ML-r2SCAN predicts that largely disordered Rh3Y deposited on amorphous Al2O3, interfacial oxygen 7 nm⁻² (remark: a learned potential made the glass) has a work of separation W_sep without relaxation of 3.35 J m⁻².
ML-r2SCAN gives Sr3Ir deposited on amorphous HfO2, interfacial oxygen 4.5 nm⁻² (remark: a learned potential made the glass) a work of separation W_sep without relaxation of 2.79 J m⁻².
ML-r2SCAN predicts that SbSc deposited on amorphous HfO2 (remark: a learned potential made the glass) has a work of separation W_sep without relaxation of 2.02 J m⁻².
ML-r2SCAN predicts that HfTi on amorphous HfSiO4 with 2 O/nm² between them (remark: a learned potential made the glass) has a work of separation W_sep without relaxation of 2.90 J m⁻².
ML-r2SCAN gives W3Al deposited on amorphous Al2O3 (remark: a learned potential made the glass) a work of separation W_sep without relaxation of 2.00 J m⁻².
ML-r2SCAN gives InSn deposited on amorphous SiO2 (remark: a learned potential made the glass) a work of separation W_sep without relaxation of 0.07 J m⁻².
ML-r2SCAN gives Ir3Ba on amorphous Al2O3 with 7 O/nm² between them (remark: a learned potential made the glass) a work of separation W_sep without relaxation of 1.91 J m⁻².
ML-r2SCAN gives crystalline SnTiC2 deposited on amorphous ZrO2, interfacial oxygen 7 nm⁻² (remark: a learned potential made the glass) a work of separation W_sep without relaxation of 3.11 J m⁻².
ML-r2SCAN gives crystalline Ta on amorphous HfSiO4 with 4.5 O/nm² between them (remark: a learned potential made the glass) a work of separation W_sep without relaxation of 1.71 J m⁻².
ML-r2SCAN gives crystalline SnVW2 deposited on amorphous HfO2 (remark: a learned potential made the glass) a work of separation W_sep without relaxation of 1.78 J m⁻².
ML-r2SCAN gives MgCd deposited on amorphous Al2O3 (remark: a learned potential made the glass) a work of separation W_sep without relaxation of 1.43 J m⁻².
ML-r2SCAN gives Sr3Ir on amorphous HfSiO4 (remark: a learned potential made the glass) a work of separation W_sep without relaxation of 2.27 J m⁻².
ML-r2SCAN predicts that Os3Y on amorphous Al2O3 (remark: a learned potential made the glass) has a work of separation W_sep without relaxation of 2.52 J m⁻².
ML-r2SCAN predicts that crystalline Mo3ZrC4 deposited on amorphous Al2O3, interfacial oxygen 4.5 nm⁻² (remark: a learned potential made the glass) has a work of separation W_sep without relaxation of 2.36 J m⁻².
ML-r2SCAN gives In3Pt deposited on amorphous HfO2, interfacial oxygen 7 nm⁻² (remark: a learned potential made the glass) a work of separation W_sep without relaxation of 2.94 J m⁻².
ML-r2SCAN predicts that Ni3Tl on amorphous SiO2 (remark: a learned potential made the glass) has a work of separation W_sep without relaxation of 0.12 J m⁻².
ML-r2SCAN gives Pd3Al on amorphous HfSiO4 with 7 O/nm² between them (remark: a learned potential made the glass) a work of separation W_sep without relaxation of 2.35 J m⁻².
ML-r2SCAN gives MnSi deposited on amorphous HfO2, interfacial oxygen 4.5 nm⁻² (remark: a learned potential made the glass) a work of separation W_sep without relaxation of 2.83 J m⁻².
ML-r2SCAN gives Pb3Sc deposited on amorphous SiO2 (remark: a learned potential made the glass) a work of separation W_sep without relaxation of 0.17 J m⁻².
ML-r2SCAN gives largely disordered AlPt deposited on amorphous Al2O3 (remark: a learned potential made the glass) a work of separation W_sep without relaxation of 2.19 J m⁻².
ML-r2SCAN gives Mn3Sr on amorphous SiO2 (remark: a learned potential made the glass) a work of separation W_sep without relaxation of 2.09 J m⁻².
ML-r2SCAN predicts that Y3Sc deposited on amorphous Al2O3 (remark: a learned potential made the glass) has a work of separation W_sep without relaxation of 4.28 J m⁻².
ML-r2SCAN gives crystalline Ti3WN4 deposited on amorphous HfO2 (remark: a learned potential made the glass) a work of separation W_sep without relaxation of 2.03 J m⁻².
ML-r2SCAN gives crystalline TiVN2 deposited on amorphous Al2O3, interfacial oxygen 7 nm⁻² (remark: a learned potential made the glass) a work of separation W_sep without relaxation of 3.33 J m⁻².
ML-r2SCAN predicts that crystalline MoWN2 deposited on amorphous HfO2 (remark: a learned potential made the glass) has a work of separation W_sep without relaxation of 2.46 J m⁻².
ML-r2SCAN gives TiSr deposited on amorphous Al2O3 (remark: a learned potential made the glass) a work of separation W_sep without relaxation of 2.62 J m⁻².
ML-r2SCAN gives crystalline NbAgN2 deposited on amorphous HfO2, interfacial oxygen 7 nm⁻² (remark: a learned potential made the glass) a work of separation W_sep without relaxation of 3.27 J m⁻².
ML-r2SCAN predicts that crystalline SrAlN2 deposited on amorphous HfSiO4 (remark: a learned potential made the glass) has a work of separation W_sep without relaxation of 2.26 J m⁻².
ML-r2SCAN gives Tc3Ru deposited on amorphous Al2O3 (remark: a learned potential made the glass) a work of separation W_sep without relaxation of 2.01 J m⁻².
ML-r2SCAN gives Co3Y on amorphous HfO2 (remark: a learned potential made the glass) a work of separation W_sep without relaxation of 3.07 J m⁻².
ML-r2SCAN gives crystalline Hf3Ru on amorphous ZrO2 (remark: a learned potential made the glass) a work of separation W_sep without relaxation of 4.49 J m⁻².
ML-r2SCAN predicts that Ta3Tl deposited on amorphous HfSiO4 (remark: a learned potential made the glass) has a work of separation W_sep without relaxation of 0.78 J m⁻².